{"formula": "ZnGaON", "sg": "Pca2₁, No. 29", "case": "Mn atom occupying a Ga lattice site (Mn(Ga))", "xc": "ML-r2SCAN with HSE06 band edges", "remark": "further charges may be stable", "ε(+/0) − Ev [eV]": 1.43}
{"formula": "MgCd₂ZnSe₄", "sg": "I4̄, No. 82", "case": "Mn atom occupying a Mg lattice site (Mn(Mg))", "xc": "ML-r2SCAN+rVV10 with HSE06 band edges", "remark": "further charges may be stable", "ε(+/0) − Ev [eV]": 0.14}
{"formula": "RbNa₂P", "sg": "Fm3̄m, No. 225", "case": "N atom occupying a P lattice site (N(P))", "xc": "ML-DFT-HSE06", "remark": "further charges may be stable", "ε(+/0) − Ev [eV]": 0.79}
{"formula": "Ba₂Y₂O₅", "sg": "C2/m, No. 12", "case": "Rh atom occupying an Y lattice site (Rh(Y))", "xc": "ML-r2SCAN with HSE06 band edges", "remark": "further charges may be stable", "ε(+/0) − Ev [eV]": 1.35}
{"formula": "M-fergusonite praseodymium niobate", "case": "Ce atom occupying a Pr lattice site (Ce(Pr))", "xc": "ML-r2SCAN with HSE06 band edges", "remark": "further charges may be stable; 4f levels left out", "ε(+/0) − Ev [eV]": 2.85}
{"formula": "Sb₃S₄F", "sg": "P2₁/c, No. 14", "case": "S vacancy (V(S))", "xc": "ML-DD-RSH-CAM", "remark": "further charges may be stable", "ε(+/0) − Ev [eV]": 1.33}
{"formula": "Ag₂MgSiTe₄", "sg": "I4̄2m, No. 121", "case": "Al atom occupying a Mg lattice site (Al(Mg))", "xc": "ML-r2SCAN+rVV10 with HSE06 band edges", "remark": "further charges may be stable", "ε(+/0) − Ev [eV]": 1.31}
{"formula": "Mg₃HgSe₄", "sg": "P4̄3m, No. 215", "case": "As atom occupying a Se lattice site (As(Se))", "xc": "ML-r2SCAN+rVV10 with HSE06 band edges", "remark": "further charges may be stable", "ε(+/0) − Ev [eV]": 0.68}